Calculated results with some random noise added

compound  space group  case  functional  remark  result
HfO2  P21/c  +2 state of interstitial Mg, monoclinic  approximate r2SCAN  -  rate-limiting migration barrier (within the (-1 0 2) plane) 2.34 eV
monoclinic ZrO2  P21/c  Al replacing a Zr atom  approximate HSE06  the host may rearrange around Al_Zr(+1)  transition level below conduction band (+1/0) 4.5 eV